Compound	Space group	System	Method	Remark	Result
tetragonal SrCu₂O₂ (100)/cubic SiGe (110) stack	-	-	ML-r2SCAN+rVV10	this method failed a lab check	work of separation 1.3 J/m²
TaMoN/AlN (101̄0) interface	-	-	ML-r2SCAN with HSE06 band edges	this method failed a lab check	electron barrier 2.7 eV
Ti2AlGaBiAsS10	P-1	-	ML-r2SCAN+rVV10	-	bulk modulus 30 GPa
AgFe(NbO4)2	C2/m	-	ML-r2SCAN+U	without LO-TO splitting	highest zone-center phonon 834 cm-1
Mo₂HfO₈	No. 15	Nb_Hf center, at the chemical potential limit most favorable to the defect	ML-r2SCAN with HSE06 band edges	further charges may be stable	formation energy with Fermi level in mid gap 0.6 eV
largely disordered Rh₃Y/a-ZrO₂ interface, interfacial oxygen 2 nm⁻²	-	-	ML-r2SCAN	a learned potential made the glass	unrelaxed work of separation 4.0 J/m²
Al₂Be₄Mg₃Se₄S₆	No. 227	-	ML-r2SCAN	without LO-TO splitting	highest zone-center phonon 607 cm-1
a-Si₀.₈₉Zr₀.₀₇P₀.₀₄O₂.₀₂	-	-	ML-r2SCAN with HSE06's shift	a learned potential made the glass; this method failed a lab check	estimated Tauc gap 6.4 eV
AlLiK₂P₂	No. 72	-	ML-r2SCAN	-	static dielectric constant 10
Si₅H₁₆CdCl₂O₉As₂	No. 2	-	ML-r2SCAN+rVV10	-	hole mass 7 m_e
GaNaFr₂H₂F₄	No. 147	-	ML-HSE06	-	estimated band gap 6.2 eV
Mg14Be7VAg2Te6	Amm2	-	ML-r2SCAN	-	formation energy -0.3 eV/atom
TmTe	Fm-3m	-	ML-r2SCAN+rVV10	4f levels left out	estimated band gap 0.0 eV
Nb11Pd9Te4	C2/m	(11-1) surface	ML-r2SCAN+rVV10	-	surface energy 1.2 J/m2
In₀.₅₆₂₅Al₀.₁₈₇₅Ga₀.₂₅As/In₀.₅Al₀.₅As heterojunction, coherently strained to (001)-oriented In₀.₇₅Al₀.₂₅As	-	-	ML-HSE06 + spin-orbit coupling	this method failed a lab check	hole barrier from the first layer into the second 0.2 eV
CaAlVO4	Imma	(001) surface	ML-RPBE	-	adsorption energy of N by RPBE 0.6 eV